Estimates only: a machine-learned model predicted what each named method would give, and no value below is a calculation or measurement. Some random noise has been added.

For reference, the ML-predicted HSE06 hybrid DFT interstitial trapping energy for one Fe atom in an interstitial position trapped by a vacancy whose nearest neighbours include two As in diamond cubic Si (Fd-3m) (remark: all defects neutral) is about 2.98 eV.
ML-predicted HSE06 hybrid DFT puts the binding energy (isolated defects minus complex) for neutral pair from neutral constituents for Br on Si's site next to Ti on Si's site in diamond cubic Si (Fd-3m) at 1.70 eV.
For the binding energy (positive if they attract) (between neutral defects) for a fluorine–palladium defect pair (F_i–Pd_Si) in zinc-blende Si0.5Ge0.5 (ordered alloy structure), the ML-predicted HSE06 hybrid DFT value is 0.56 eV.
The short answer is that the ML-predicted HSE06 hybrid DFT binding energy (positive if they attract) (between neutral defects) for a Na interstitial defect complexed with a Na interstitial defect (Naᵢ–Naᵢ) in Ge is 0.9 eV.
As for a nearest-neighbor Ni$_{Si}$–Ta$_{Si}$ pair in diamond cubic Si (Fd-3m), the binding energy of the complex for neutral pair from neutral constituents (positive = bound) with ML-predicted HSE06 hybrid DFT comes out at 2.5 eV.
In this work, the binding energy Eb for neutral pair from neutral constituents (> 0 is attractive) for a Br_Ge-Fe_Ge pair in diamond-cubic Ge at the ML-predicted HSE06 hybrid DFT level is 1.8 eV.
Property: binding energy (positive if they attract) (between neutral defects); system: the complex formed by a substitutional Pt dopant and a substitutional S dopant (Pt_Si–S_Si) in diamond cubic Si (No. 227); ML-predicted HSE06 hybrid DFT value: 2.0 eV.
